film of Pd(001) on ZnTiO3(0001); ML-r²SCAN+rVV10 with HSE06 band edges; φBn: 2.4 eV
ZnGa2O4 (Imma), N on O's site; ML-r²SCAN with HSE06 band edges (remark: further charges may be stable); ε(0/+1) − Ev: 0.8 eV
amorphous Ta0.7Sr0.3S2.05/4H-SiC interface; ML-r²SCAN with hybrid band edges (remark: a learned potential made the glass; this method failed a lab check); conduction band offset ΔEc (positive if lower in 4H-SiC): 0.3 eV
Sr2IrC (100) surface (Immm, no. 71); ML-DFT (r2SCAN); H adsorption energy (r2SCAN): -0.6 eV
C49 ZrSi2(010) covered by trigonal SnSe2(0001); ML-r²SCAN+rVV10 (remark: this method failed a lab check); separation work: 2.3 J/m²
LaSb3O9 (Cmcm, no. 63), Te dopant on a Sb site (Te_{Sb}); ML-r²SCAN with HSE06 band edges (remark: further charges may be stable); ε(0/+1) − Ev: 3.1 eV
Zn(OH)2 (C2/m, no. 12); ML-r²SCAN and r²SCAN+rVV10; static dielectric constant: 7
In6Ti2O13 (14-50) surface (R-3, no. 148), from the bulk band edges; ML-DFT (r2SCAN); valence band maximum below the vacuum level: 7.1 eV